Surrogate-model predictions

Crystal; Functional; Remark; Work of separation [J/m²]
I4/m Hf5Te4(110)/R-3m thallium bismuth sulfide (10-14) junction; surrogate r2SCAN+rVV10; this method failed a lab check: work of separation; 0.87
Fm-3m lead(111)/F-43m boron arsenide (111)A junction; surrogate r2SCAN+rVV10; this method failed a lab check: work of separation; 1.34
Immm Ti3B4(001)/Fd-3m LaMg2(110) junction; surrogate r2SCAN+rVV10; -; 2.19
Im-3m sodium(100)/Pm-3m potassium zinc fluoride (100) junction; surrogate r2SCAN+rVV10; this method failed a lab check: work of separation; 1.03
Cmc21 molybdenum diphosphide (021)/R-3m SnSb2Te4(0001) junction; surrogate r2SCAN+rVV10; this method failed a lab check: work of separation; 0.65
Cmcm CaTi2O4(001)/I4/mmm molybdenum disilicide (001) junction; surrogate r2SCAN+rVV10; -; 1.85
Fm-3m silver(111)/P-6m2 niobium nitride (10-11) junction; surrogate r2SCAN+rVV10; -; 2.59
Cmcm Hf3AlN(021)/P63/mmc boron nitride (0001) junction; surrogate r2SCAN+rVV10; this method failed a lab check: work of separation; 0.37
calcium titanate (001) (orthorhombic perovskite structure)/Pt3Sn(111) interface; surrogate r2SCAN+rVV10; this method failed a lab check: a work of adhesion's change between two substrates; 0.95
Pbcn dimolybdenum carbide (010)/I-42d CaGeN2(100) junction; surrogate r2SCAN+rVV10; this method failed a lab check: work of separation; 3.27
Cmc21 molybdenum diphosphide (111)/Fm-3m holmium monosulfide (100) junction; surrogate r2SCAN+rVV10; -; 1.62
Cmcm zirconium disilicide (010)/Pmn21 copper zinc silicon sulfide (010) junction; surrogate r2SCAN+rVV10; this method failed a lab check: work of separation; 1.46